# Properties predicted by machine learning for real and hypothetical materials (not simulated directly)

formula & symmetry & system & method & remark & result \\
\hline
a-Hf₀.₈Si₀.₂O₁.₄₅N₀.₃₆/4H-SiC gate stack & - & - & ML-r2SCAN with hybrid band edges & a learned potential made the glass; this method failed a lab check & electron tunneling barrier 0.77 eV \\
GeSe2 & Fdd2 & interstitial S & an ML model of the study of a defect (r2SCAN, against HSE06's band edges, with one trapped carrier's self-interaction removed) & further charges may be stable & defect formation enthalpy at mid-gap EF under the growth conditions most favourable to the defect 0.86 eV \\
B₁₂H₈CdI₂N₂ & C2/c, No. 15 & - & ML-hybrid DFT (HSE06) & - & predicted VBM–CBM gap 3.52 eV \\
Rh2Sn on InAlAs2(001) & - & - & ML-r2SCAN with HSE06 band edges & this method failed a lab check & n-type SBH 0.63 eV \\
Zn₂SnSe₃S & Pca2₁, No. 29 & - & ML-r2SCAN and r2SCAN+rVV10 & - & static dielectric constant ε0 10.0 \\
PdVNO₅ & Cmmm, No. 65 & - & ML-r2SCAN+U+rVV10 & - & enthalpy of formation -1.04 eV/atom \\
CdₓMg₁₋ₓS (x = 0.875)/InₓGa₁₋ₓAs (x = 0.375) grown on InP(001) & - & - & ML-HSE06 with spin–orbit coupling & this method failed a lab check & barrier height for electrons going from Cd₀.₈₇₅Mg₀.₁₂₅S to In₀.₃₇₅Ga₀.₆₂₅As -0.19 eV \\
ZrS₂ monolayer/Mo(110) interface & - & - & ML-r2SCAN+rVV10 with HSE06 band edges & this method failed a lab check & n-type SBH 0.55 eV \\